# Learned estimates of DFT results for materials that may not exist (not calculations)

Within ML-r2SCAN with HSE06 band edges, a VIr contact to Si (110) (remark: this method failed a lab check) is found to have a barrier height Φ_Bn of 0.61 eV.
Al2BeN4Pb (Pmn2_1) (temperature: 300) was studied in ML-r2SCAN, where its direction-averaged phonon thermal conductivity of the isotopically pure crystal at 300 K from the Boltzmann transport equation with r2SCAN equals 26.3 W/(m·K).
Within ML-r2SCAN+rVV10, Fm-3m BaTe (100) with a P4/mmm TlAlF4 (001) overlayer (remark: this method failed a lab check) is found to have a work of separation of 0.27 J/m2.
the Te impurity in Cu at T = 650 K was studied in ML-r2SCAN, where its ΔG_seg at grain boundaries equals -0.94 eV.
R-3m LiPb(11-20) on Fd-3m YIr2(110), fit 3 was studied in ML-r2SCAN+rVV10 (remark: this method failed a lab check), where its work of separation equals 2.58 J/m2.
RhCrRuO6 (P42nm) was studied in ML-r2SCAN+U, where its plasma energy equals 0.97 eV.
a-Zn0.78Al0.09Sn0.07Ga0.06O1.145 was studied in ML-r2SCAN+rVV10 (remark: a learned potential made the glass), where its E_form equals -1.77 eV atom⁻¹.
Within ML-HSE06, Cl replacing O (Cl(O)) in LuO4V (I4_1/amd) (remark: further charges may be stable) is found to have an E(+/0) - E_VBM of 2.97 eV.
Within ML-r2SCAN and HSE06, Li2MnO10P2Rb2 (C2/c) is found to have a static ε_r of 7.4.
Within ML-G0W0 with spin-orbit coupling, NbO4Y (P2/c) is found to have an estimated VBM–CBM gap of 5.42 eV.
A vacant Rb site (Vac(Rb)) in InRb3S3 (R3m) (in the growth that favours it most) was studied in ML-r2SCAN+rVV10 with HSE06 band edges (remark: further charges may be stable), where its midgap formation energy equals 0.62 eV.
Fm-3m NaCl (100) on R-3m RbPrSe2 (10-14), lattice match 2 was studied in ML-r2SCAN+rVV10 with HSE06 band edges (remark: 4f levels left out), where its valence band offset E_v(film) − E_v(substrate) equals -2.91 eV.
Within an ML model of the study of adsorption in HSE06+D4 (starting from r2SCAN's structures), the (001) CsO6Rh3 surface (Cmcm) is found to have a hydrogen adsorption energy E_ads at the HSE06-D4 level of -0.56 eV.
The (001) surface of NaMg4(AsO4)3 (I-42d) was studied in ML-r2SCAN, where its surface energy equals 1.11 J/m2.
Within ML-r2SCAN with HSE06 band edges, a TaB contact to InGaAs2 (001) (remark: this method failed a lab check) is found to have a barrier height Φ_Bn of 0.02 eV.
Within ML-r2SCAN+rVV10, a K (110)/LiNbO3 (11−20) stack (remark: this method failed a lab check) is found to have a work of separation of 0.71 J/m2.
BaGa2Te4 (Pnma) was studied in ML-r2SCAN+rVV10, where its CBM effective mass equals 0.37 m_e.
Within ML-r2SCAN, the a-SiO2/a-HfO2 heterostructure with a ternary oxide interlayer of 75 cation% B and 25 cation% C (remark: a learned potential made the glass; this method failed a lab check; the HfO2 is largely crystalline) is found to have a threshold voltage shift of -0.285 V.
Within ML-r2SCAN with HSE06's shift, a-HfYOxNy (Hf:Y = 53:47, O:N = 82:18) (remark: a learned potential made the glass; this method failed a lab check) is found to have an estimated Tauc optical gap of 3.95 eV.
OPtZr2 (Pnna) was studied in ML-r2SCAN+rVV10, where its G equals 64 GPa.
Within ML-r2SCAN+rVV10, C15H12ClN3O4 (Cc) is found to have an estimated VBM–CBM gap of 2.28 eV.
The (001) surface of KErTi2O6 (Pmn21) was studied in ML-r2SCAN+rVV10, where its surface energy equals 1.14 J/m2.
the (112) CuMo2Pd5 surface (P4/mmm) was studied in ML-RPBE, where its RPBE-calculated oxygen adsorption energy ΔE_O* equals -0.75 eV.
the GaAs/In0.0625Al0.9375As0.3125P0.6875 heterojunction, coherently strained to (001)-oriented InP was studied in ML-HSE06 + SOC (remark: this method failed a lab check), where its valence band offset E_v(first layer) − E_v(second layer) equals 0.67 eV.